Ba3Cr5NiO12 [P2/m, #10] by ML-r²SCAN+U and PBEsol+U → static dielectric constant 16.5
Mg5Ga2 on top of AlP(001) by ML-r2SCAN meta-GGA → interfacial energy 0.44 J m⁻²
tetragonal NbAs(101) with a cubic HfO2(111) overlayer by ML-r²SCAN+rVV10 (remark: this method failed a lab check) → interface separation energy 1.40 J m⁻²
Ra3NaY4RuO12 [R-3, #148] by ML-r2SCAN meta-GGA → estimated energy band gap 1.61 eV